Estimated by a model fitted to DFT

Formula, Theory, Remark, Work of separation W_sep [J/m2]
In(101) on YOF(0001) (rhombohedral oxyfluoride structure), estimated r2SCAN+rVV10, this method failed a lab check: a work of adhesion's change between two substrates, 0.3
Pt2Si3(0001) (P6_3/mmc)/SrCN2(11-20) (R-3m) interface, estimated r2SCAN+rVV10, this method failed a lab check: work of separation, 1.2
Ca(100) (Fm-3m)/NbSi2(10-10) (P6_222) interface, estimated r2SCAN+rVV10, -, 2.2
ZrH2(101) (I4/mmm)/HfSi(001) (Pnma) interface, estimated r2SCAN+rVV10, -, 2.1
MoGe2(100) (Pnma)/Zr2Si(101) (I4/mcm) interface, estimated r2SCAN+rVV10, -, 3.6
P4/mmm TiAl(001) on P63/mcm Y5Ge3(10-10), estimated r2SCAN+rVV10, -, 3.3
Nb3B2(110) (P4/mbm)/CuAl(11-2) (C2/m) interface, estimated r2SCAN+rVV10, -, 4
SrCN2(11-20) (R-3m)/SrAs(10-10) (P-62m) interface, estimated r2SCAN+rVV10, -, 0.8
Ru(0001)/Sr-terminated SrZrO3(010) (orthorhombic perovskite structure), estimated r2SCAN+rVV10, this method failed a lab check: a work of adhesion's change between two substrates, 1.1
Fm-3m PmPo(100) on Fm-3m Cu(111), estimated r2SCAN+rVV10, -, 1.8
R-3m LiPb(01-12) on Pbcn CaB2O4(001), estimated r2SCAN+rVV10, this method failed a lab check: work of separation, 0.4
Ni(001)/NiSi(111) (MnP structure), estimated r2SCAN+rVV10, "this method has passed no lab check, and failed one on pairs that react", 4.4
P63/mmc Tc(0001) on Fm-3m GeTe(111), estimated r2SCAN+rVV10, this method failed a lab check: work of separation, 2.4
V3Ge(110) (Pm-3n)/Ta5B6(010) (Cmmm) interface, estimated r2SCAN+rVV10, -, 5.8
Ti8C5(0001) (R-3m)/Cu3Au(111) (Pm-3m) interface, estimated r2SCAN+rVV10, -, 4.1
Co2MnSi(111) (Fm-3m)/Rh(100) (Fm-3m) interface, estimated r2SCAN+rVV10, -, 5